In place of calculations or measurements, all entries below give a machine-learned model's estimate of what the named method would yield. Some random noise has been added.

Here the pair binding energy (neutral pair from neutral constituents, positive means attraction) for W_i–Mn_Al in corundum (Al2O3) is given by ML-predicted HSE06 as 3.85 eV.
In this work, the binding energy Eb (neutral pair from neutral constituents, > 0 is attractive) for an interstitial Pd atom next to substitutional Sr on the Ga site (Pd(i)–Sr(Ga)) in zinc-blende gallium(III) antimonide at the ML-predicted HSE06 level is about 1.8 eV.
For reference, the ML-predicted r2SCAN+rVV10 relaxed work of separation (impurity left on the energetically preferred surface) for W (110)/tungsten carbide-structured TaN (10-10) with 9.5e14 carbon atoms per square centimetre between film and substrate (remark: this method has passed no lab check, and failed one on pairs that react) is 1.5 J/m^2.
For the relaxed separation work for Pd (001) in contact with ZnO (10-10) across an interface containing fluorine at a dose of 3.6e14 cm^-2 (remark: not checked against measurements), the ML-predicted r2SCAN value is about 1.0 J/m^2.
Question: For substitutional nitrogen sitting between the Mo film and the Si (110) surface (remark: an idealized interface), what is the interfacial segregation energy in ML-predicted r2SCAN? Answer: -1.91 eV.
As for a B_{i}-Ni_{i} pair in wurtzite gallium nitride (No. 186), the binding energy (positive if they attract) (between neutral defects) with ML-predicted HSE06 comes out at 2.0 eV.
For molybdenum at an interstitial site held at a vacancy decorated with four Ge on adjacent substitutional sites in Si-I, the interstitial binding energy (relative to the existing neutral cluster and a distant neutral interstitial, positive if bound) at the ML-predicted HSE06 level of theory is 2.5 eV.
Evaluating the relaxed work of separation (impurity left on the energetically preferred surface) for Mo2N (001) covered first with chromium at a dose of 3.3e14 cm^-2 and then with Cu (001) (remark: not checked against measurements) with ML-predicted r2SCAN gives 2.84 J/m^2.
The short answer is that the ML-predicted HSE06 binding energy of the complex for neutral defects (> 0 is attractive) for Re(Si)-F(Si) in diamond cubic Si is 2.4 eV.
For the work of separation after relaxation of an interface holding 1.0e15 fluorine atoms per square centimetre between Al (111) and Nb-terminated NbB2 (0001) (remark: not checked against measurements), ML-predicted r2SCAN yields 0.4 J/m^2.
Question: For the W/Ge (100) interface with substitutional phosphorus on the Ge site (remark: an idealized interface), what is the segregation energy in ML-predicted r2SCAN? Answer: about -1.6 eV.
For the binding energy (neutral defects, energy released on pairing) for the Ga_Si–Hf_i pair in zinc blende SiGe (alloy with ordered site occupancy), the ML-predicted HSE06 value is 1.8 eV.
Property: work of separation (relaxed, with the impurity staying on whichever surface gives the lower energy); system: Ag (001) deposited over 7.8e14 boron atoms per square centimetre on quartz-structured SiO2 (0001) (remark: not checked against measurements); ML-predicted r2SCAN value: 0.04 J/m^2.
As for Pt on Mg's site next to interstitial Ni in MgO (Fm-3m), the binding energy for neutral pair from neutral constituents (positive if bound) with ML-predicted HSE06 comes out at 2.89 eV.
The best-site segregation energy that ML-predicted r2SCAN assigns to sulfur at an interstitial site at the junction of a-CaO and Si (100) (remark: an idealized interface; a learned potential made the glass) is -2.0 eV.
